Sr2Ge2Si (I4122) / ML-r2SCAN / electron-phonon resistivity at 300 K: 80 μΩ·cm
UNiGa (#109) / ML-r2SCAN / electron-phonon resistivity at 300 K: 136 μΩ·cm
La8CoIn2 (#12) / ML-PBEsol + SOC / electron-phonon resistivity at 300 K: 198 μΩ·cm
Zr5CSb3 (#193) / ML-PBEsol / electron-phonon resistivity at 300 K: 136 μΩ·cm